Machine-learning estimates for materials that may not exist (not first-principles results).

1. R-3m MgAl2Se4(0001) on Fdd2 Ba3P4(100): ML-r2SCAN+rVV10 with HSE06 band edges valence band lineup (MgAl2Se4 measured from Ba3P4) -1.04 eV
2. tetragonal SrZnF4(101)/TiO2(100) [P4_2/mnm] heterojunction: ML-r2SCAN+rVV10 with HSE06 band edges valence band lineup (SrZnF4 measured from TiO2) -2.10 eV
3. Fd-3m C(100) on I-42d AgInS2(103), fit 3: ML-r2SCAN+rVV10 with HSE06 band edges valence band lineup (C measured from AgInS2) -0.52 eV
4. rhombohedral AlF3(11-20)/cubic CdTe(110) heterojunction, fit 3: ML-r2SCAN+rVV10 with HSE06 band edges valence band lineup (AlF3 measured from CdTe) -6.79 eV
5. orthorhombic BaH2(011)/tetragonal LaOF(001) heterojunction: ML-r2SCAN+rVV10 with HSE06 band edges valence band lineup (BaH2 measured from LaOF) 1.34 eV
6. P-3m1 Pr2O2Se(01-11) on R-3m Th3N4(0001): ML-r2SCAN+rVV10 with HSE06 band edges (remark: 4f levels left out) valence band lineup (Pr2O2Se measured from Th3N4) -0.57 eV
7. cubic SiGe(110)/tetragonal SnO2(100) heterojunction: ML-r2SCAN+rVV10 with HSE06 band edges valence band lineup (SiGe measured from SnO2) 3.33 eV
8. cubic BaF2(110)/tetragonal Rb2CaH4(001) heterojunction: ML-r2SCAN+rVV10 with HSE06 band edges valence band lineup (BaF2 measured from Rb2CaH4) -3.90 eV
9. R-3c AlF3(11-20) on Ia-3d Y3Al5O12(100), fit 3: ML-r2SCAN+rVV10 with HSE06 band edges valence band lineup (AlF3 measured from Y3Al5O12) -3.60 eV
10. tetragonal Cu2S(100)/cubic ErNiSb(110) heterojunction, fit 2: ML-r2SCAN+rVV10 with HSE06 band edges (remark: 4f levels left out) valence band lineup (Cu2S measured from ErNiSb) -0.87 eV
11. cubic PbTiO3(100)/cubic AlAs(110) heterojunction: ML-r2SCAN+rVV10 with HSE06 band edges valence band lineup (PbTiO3 measured from AlAs) -1.90 eV
12. R-3 MgTiO3(0001) on P41212 TeO2(101): ML-r2SCAN+rVV10 with HSE06 band edges valence band lineup (MgTiO3 measured from TeO2) -0.05 eV